# Values estimated by a neural network for possibly hypothetical materials (not calculations)

With ML-DFT-r2SCAN, we obtain for tetragonal Ce₂Ni₃AlGa₄ (P4̄m2, No. 115) a volume-normalised absorption cross-section of a small spherical particle in water over 400–700 nm of 19.6 μm²/μm³.
Calculations on orthorhombic Y₂LiO (Cmcm, No. 63) with ML-DFT-r2SCAN yield a lowest unscreened intraband plasma energy over electric-field directions of 1.71 eV.
Calculations on CsRb2NaLi2Cd3H12 (Cmcm) with ML-DFT-r2SCAN yield an energy separation between the two highest valence bands of 0.068 eV.
With ML-DFT-r2SCAN, we obtain for tetragonal NbAu₃Zn₂ (P4/mmm, No. 123) a R(450 nm) of 53.6 %.
Calculations on triclinic Li₄SeSCl₁₂ (P1̄, No. 2) with ML-r2SCAN with spin–orbit coupling yield an energy separation of the spin-split conduction bands of 0.0 meV.
With ML-r2SCAN+U, we obtain for double perovskite barium magnesium rhenium oxide a L* (CIELAB colour) of 45.3.
Calculations on CuFeMo2O8 (C2/c) with ML-r2SCAN+U yield a vibrational contribution to the free energy at 200 K of 55.1 meV/atom.
Calculations on rhombohedral Mg₄AgAu₂ (R3̄m, No. 166) with ML-DFT-r2SCAN yield a R(550 nm) of 72.4 %.
With ML-r2SCAN+U shifted to the HSE06 gap, we obtain for Cs3Li6UNi2Br17 (Cmmm) a theoretical maximum power conversion efficiency of a 0.5 μm thick solar cell from direct absorption of 1.9 %.
With ML-r2SCAN+rVV10 and r2SCAN, we obtain for Sb2O2(IrO3) (Aem2) a Fröhlich electron-phonon coupling parameter for holes of 1.89.
Calculations on hexagonal Te₂S (P6₃mc, No. 186) with ML-r2SCAN+rVV10 and r2SCAN yield an energy harvesting figure of merit in the optimum orientation of 2.58 GPa.
With ML-r2SCAN+rVV10, we obtain for hexagonal K₆MnTe₄ (P6₃mc, No. 186) (T/K = 300) a wavenumber below which vibrational modes carry 50% of the heat current of 22.3 cm^-1.
Calculations on orthorhombic InSi₉Ni₃Ru₂ (Cmmm, No. 65) with ML-DFT-r2SCAN yield a crystal binding energy relative to isolated atoms of 5.01 eV per atom.
Calculations on tetragonal CaScCF (P4/nmm, No. 129) with ML-DFT-r2SCAN yield an ionic contribution to the dielectric constant of 19.2.
With ML-DFT-r2SCAN, we obtain for orthorhombic Ca₃IrAg (Fmmm, No. 69) an elastic constant C13 of 29 GPa.
Calculations on NZP-type sodium zirconium arsenate with ML-DFT-r2SCAN yield a highest zone-center longitudinal optical phonon frequency of 1017 cm^-1.